## Fm-3m NaCl(100) on C2/m Sc2Si2O7(110)
ML-r2SCAN+rVV10 with HSE06 band edges results
band offset VBM(NaCl) − VBM(Sc2Si2O7): 0.2 eV

## cubic Sc4C3(110) on orthorhombic PbO(100)
ML-r2SCAN+rVV10 with HSE06 band edges results
band offset VBM(Sc4C3) − VBM(PbO): 2.8 eV

## monoclinic ScNbO4(110) on rhombohedral AlF3(10-14)
ML-r2SCAN+rVV10 with HSE06 band edges results
band offset VBM(ScNbO4) − VBM(AlF3): 2.7 eV

## cubic PbTiO3(100) on rhombohedral RbLaO2(10-14)
ML-r2SCAN+rVV10 with HSE06 band edges results
band offset VBM(PbTiO3) − VBM(RbLaO2): 0.7 eV

## rhombohedral GeTe(11-20) on rhombohedral Ca2PI(10-14), coincidence cell 2
ML-r2SCAN+rVV10 with HSE06 band edges results
band offset VBM(GeTe) − VBM(Ca2PI): 0.9 eV

## Fd-3m MgAl2O4(100) on Ia-3 La2O3(110)
ML-r2SCAN+rVV10 with HSE06 band edges results
band offset VBM(MgAl2O4) − VBM(La2O3): -1.4 eV

## bixbyite Lu2O3(100) on orthorhombic GeAsSe(001)
ML-r2SCAN+rVV10 with HSE06 band edges results
band offset VBM(Lu2O3) − VBM(GeAsSe): -1.4 eV

## cubic GaP(100) on cubic ZrOS(100), coincidence cell 2
ML-r2SCAN+rVV10 with HSE06 band edges results
band offset VBM(GaP) − VBM(ZrOS): 1.6 eV